Estimates from a network trained on simulations for known or invented materials

a (001)-oriented AgGa3P2Te2 surface [#115] was studied in ML-r2SCAN, where its ionization potential equals 4.50 eV.
Within ML-r2SCAN+rVV10, a (150)-oriented Ca2CdBiSb surface [#36] is found to have an ionization potential of 3.73 eV.
The (401) surface of Ti2Bi2P8O25 [C2/m] was studied in ML-r2SCAN+rVV10, where its ionization potential equals 5.11 eV.
a (001)-oriented CsTlZnF4 surface [#11] was studied in ML-r2SCAN, where its ionization potential equals 5.88 eV.
a (001)-oriented YNbCo2Sb2 surface [#115] was studied in ML-r2SCAN+rVV10, where its ionization potential equals 3.08 eV.
a (100)-oriented Zn2BiSbS2 surface [#36] was studied in ML-r2SCAN+rVV10, where its ionization potential equals 5.04 eV.
Within ML-r2SCAN+rVV10, the (100) surface of UO2(OH)2 [Pbca] is found to have an ionization potential of 7.45 eV.
Within ML-r2SCAN+rVV10, the (0001) surface of RbTa3O6 [R-3] is found to have an ionization potential of 1.94 eV.